ML-DFT (r2SCAN) predicts that alumina covered by CdIr (remark: a learned potential made the glass) has an unrelaxed W<sub>sep</sub> of 0.78 J/m2.
ML-DFT (r2SCAN) gives Ba<sub>3</sub>SrSb<sub>2</sub>O<sub>9</sub> [C2/c] a predicted energy gap of 4.11 eV.
ML-r2SCAN+rVV10 gives SrMg<sub>2</sub>N<sub>2</sub>(10-11) with a Ca<sub>5</sub>P<sub>3</sub>O<sub>12</sub>F(11-20) overlayer (remark: this method failed a lab check) a work of separation W<sub>sep</sub> of 0.93 J/m2.
ML-DFT (r2SCAN) gives TiPd2 on GaAs(001) an interface energy per unit area of 0.58 J/m2.
ML-DFT (r2SCAN) predicts that amorphous Al–Cr–B (62 at.% Al, 8 at.% Cr and 30 at.% B) (remark: a learned potential made the glass) has a formation energy of 0.05 eV atom⁻¹.
ML-hybrid DFT (HSE06) predicts that a (013) slab of PbNiOSe [Pnma] (from the bulk band edges) has a VBM depth below vacuum of 5.41 eV.
ML-r2SCAN+U predicts that BaLaCu<sub>4</sub>O<sub>7</sub> [P2<sub>1</sub>] has a compression modulus of 115 GPa.
ML-r2SCAN with HSE06 band edges gives the Al<sub>Si</sub> defect in TiSi<sub>31</sub> [I-43m] (at the defect's most favorable μ limit) (remark: further charges may be stable) a formation energy for E<sub>F</sub> in the middle of the band gap of 0.77 eV.